According to an ML model of an optimally tuned hybrid with spin-orbit coupling, Ag2SiP2 [I-42d] has a predicted band gap E_g of 0.8 eV.
According to an ML model of the study of adsorption in HSE06+D4 (starting from r²SCAN's structures), the (102) surface of Li2BeS2 [P-1] has a CO adsorption energy (HSE06+D4) of -0.4 eV.